# Properties predicted by machine learning for real and hypothetical materials (not calculations)

When monoclinic barium metatantalate (space group C2/m) is calculated with ML-r²SCAN shifted to the HSE06 gap, the direct contribution to the absorption coefficient at 589 nm is 0.0 per μm.
We ran ML-r²SCAN with HSE06 band edges on the IrGa/GaN(10-10) contact (remark: this method failed a lab check) and found that its p-type SBH is 2.17 eV.
We ran ML-r2SCAN on a (100) slab of cubic FeNi (space group Pm-3m) and found that its direction-averaged surface stress (tensile positive) is 1.87 N/m.
When monoclinic Na2Mn2CrO6 (space group C2) is calculated with ML-r²SCAN+U shifted to the HSE06 gap, the birefringence at 589 nm is 0.35.
When monoclinic Tl2Sr(CO)4 (space group P2_1/c) is calculated with ML-r2SCAN, the electron effective mass mn* (density of states) is 1.81 mₑ.
We ran ML-r²SCAN+rVV10 on a Cu3Au(111)/ZrO2-terminated BaZrO3(001) (cubic perovskite type) stack and found that its interlayer distance at the interface is 2.36 angstrom.
We ran ML-r²SCAN+U shifted to the HSE06 gap on monoclinic YCa2O4 (space group Pm) and found that its direct absorption edge (α = 1 μm⁻¹) is 3.73 eV.
We ran ML-r2SCAN on tetragonal Hf2MgMn3Nb2Al4Ni4 (space group I4/mmm) and found that its cohesive energy including spin-orbit coupling is 4.67 eV per atom.